These calculated values have been blurred a little, so none is exact

approximate HSE06 gives interstitial H next to interstitial H in 3C-SiC a binding energy of the complex formed via H_i(+1) + H_i(+1) → H_i–H_i(+2) of -0.59 eV.
approximate HSE06 gives N replacing an O atom beside Mo substituting for In in bixbyite In2O3 a pair binding energy for a Fermi level at mid-gap of 1.35 eV.
approximate HSE06 predicts that N in place of one O atom paired with a H_i interstitial in α-quartz SiO2 [P3221] (remark: N_O–H_i(-2) is lower with its parts further apart) has a transition level above valence band (0/-2) of 7.38 eV.
approximate HSE06 predicts that hafnium on the aluminum site next to silicon replacing an aluminum atom in theta-Al2O3 has a (0/-1) level measured from the valence band maximum of 6.16 eV.
approximate HSE06 predicts that a Zr_Y substitution beside a Ca_Y substitution in bixbyite Y2O3 has a transition level above valence band (0/-1) of 4.91 eV.
approximate HSE06 gives C on Ge's site next to interstitial O in germanium a binding energy with pair and constituents neutral of 0.75 eV.
approximate HSE06 gives substitutional Zr on the Hf site immediately neighbouring the O interstitial in polar orthorhombic HfO2 a complex binding energy with E_F at the conduction band's bottom of -0.41 eV.
approximate r2SCAN gives Sc hopping via vacancies in GaN [P63mc] (wurtzite, on Ga's site, paired with a vacancy of Ga, charge -3) an activation energy for migration (within the (0 0 1) plane) of 2.58 eV.